| Formula | Space group | System | Functional | γ_surf [J m⁻²] |
|---|---|---|---|---|
| ZnMnScS4 | Imma, No. 74 | (011)-oriented surface | ML-r2SCAN meta-GGA | 0.6 |